Machine-learning estimates, not calculations

When CuPd(110) on YPO4(100) (zircon structure) is calculated with ML-r²SCAN+rVV10 (remark: this method failed a lab check: a work of adhesion's change between two substrates), the work of separation is 0.85 J/m2.
We ran ML-r²SCAN+rVV10 on P21/m TaSe3(10-1) on C2/m CoGe(100) and found that its work of separation is 0.58 J/m2.
When a film of Cd(0001) [P6_3/mmc] on Mg2SiO4(100) [Pnma] is calculated with ML-r²SCAN+rVV10 (remark: this method failed a lab check: work of separation), the work of separation is 0.63 J/m2.
We ran ML-r²SCAN+rVV10 on a film of ZnSiAs2(110) [I-42d] on CuInS2(110) [I-42d] and found that its work of separation is 1.5 J/m2.
When a film of Co(110) [Fm-3m] on GeO2(10-10) [P3_121] is calculated with ML-r²SCAN+rVV10 (remark: this method failed a lab check: work of separation), the work of separation is 2.47 J/m2.
We ran ML-r²SCAN+rVV10 on a film of HgCdO2(100) [C2/m] on Bi2Se3(0001) [R-3m] and found that its work of separation is 0.43 J/m2.
When a Sc(0001)/VSi2(0001) (C40 structure) stack is calculated with ML-r²SCAN+rVV10 (remark: this method has passed no lab check, and failed one on pairs that react), the work of separation is 3.52 J/m2.
We ran ML-r²SCAN+rVV10 on a Zn(0001)/Al-terminated Ti2AlN(0001) (211 MAX structure) stack (remark: this method has passed no lab check, and failed one on pairs that react) and found that its work of separation is 1.56 J/m2.
We ran ML-r²SCAN+rVV10 on a film of AcH2(110) [Fm-3m] on HoRh(110) [Pm-3m] and found that its work of separation is 1.7 J/m2.
We ran ML-r²SCAN+rVV10 on a film of LaScO3(001) [Pnma] on CuAlS2(101) [I-42d] and found that its work of separation is 1.79 J/m2.
When a film of TiSi2(021) [Cmcm] on CaI2(0001) [P-3m1] is calculated with ML-r²SCAN+rVV10 (remark: this method failed a lab check: work of separation), the work of separation is 0.2 J/m2.
When a film of BaNbO3(100) [Pm-3m] on HfRu(111) [Pm-3m] is calculated with ML-r²SCAN+rVV10, the work of separation is 2.59 J/m2.